Within ML-DD-r2SCANH with spin-orbit coupling, Mn2TeO4 in Pbcn, orthorhombic is found to have an estimated band gap of 3.37 eV. Within ML-hybrid DFT (HSE06), the magnesium tin mercury telluride Mg4Sn8Hg3Te15 in I-4, tetragonal is found to have an estimated band gap of 0.88 eV. SrAlF5 in C2/c was studied in ML-hybrid DFT (HSE06), where its estimated band gap equals 9.42 eV. Within ML-hybrid DFT (HSE06), ZnBePN3 in I-4m2, tetragonal is found to have an estimated band gap of 4.59 eV.